Machine-learning estimates, not calculations

bixbyite indium(III) oxide in Ia$\bar{3}$, Na$_{In}$-Si$_{In}$ complex | ML-predicted HSE06 | binding energy for (Na$_{In}$–Si$_{In}$)[-] formed from Na$_{In}$[2-] + Si$_{In}$[+] (positive if bound) 1.17 eV
anatase TiO2 in I41/amd, As on Ti's site next to interstitial Cl | ML-estimated HSE06 | binding energy for (As$_{Ti}$–Cl$_{i}$)[+] formed from As$_{Ti}$[+] + Cl$_{i}$[0] (positive if bound) 0.23 eV
HfSiO4 in I41/amd, Ge on Hf's site next to K on Si's site | ML-HSE06 | binding energy for (Ge$_{Hf}$–K$_{Si}$)[2+] formed from Ge$_{Hf}$[0] + K$_{Si}$[2+] (positive if bound) 1.61 eV
alpha-aluminum oxide, La$_{Al}$-Ta$_{Al}$ complex | ML-estimated HSE06 | binding energy for neutral pair from neutral constituents (positive if bound) 0.47 eV
ZrSiO4 in I41/amd, Fe on Si's site next to interstitial F | surrogate HSE06 | binding energy for neutral pair from neutral constituents (positive if bound) 1.08 eV
InGaZnO4 in P2/m, B on Zn's site next to interstitial O, an ordered alloy | surrogate HSE06 | binding energy for (B$_{Zn}$–O$_{i}$)[-] formed from B$_{Zn}$[+] + O$_{i}$[2-] (positive if bound) 1.81 eV
rutile stannic oxide, vacant tin site paired with vanadium at an interstitial site | surrogate HSE06 | binding energy for E$_{F}$ at the VBM (positive if bound) 2.62 eV
BN in F-43m, K on B's site next to interstitial Cr | surrogate HSE06 | binding energy for (K$_{B}$–Cr$_{i}$)[-] formed from K$_{B}$[2-] + Cr$_{i}$[+] (positive if bound) 2.63 eV
wurtzite aluminum nitride in P6$_{3}$mc, As$_{N}$-Fe$_{Al}$ complex | ML-estimated HSE06 | binding energy for (As$_{N}$–Fe$_{Al}$)[3+] formed from As$_{N}$[2+] + Fe$_{Al}$[+] (positive if bound) 1.21 eV
quartz-type germania, Mn$_{Ge}$-Va$_{O}$ complex | surrogate HSE06 | binding energy for neutral pair from neutral constituents (positive if bound) 0.45 eV
zinc-blende GaAs in F-43m, C on As's site next to interstitial F | ML-predicted HSE06 | binding energy for (C$_{As}$–F$_{i}$)[0] formed from C$_{As}$[-] + F$_{i}$[+] (positive if bound) 0.81 eV
monoclinic hafnia in P2$_{1}$/c, Br$_{O}$-Cr$_{i}$ complex | estimated HSE06 | binding energy for neutral pair from neutral constituents (positive if bound) 1.11 eV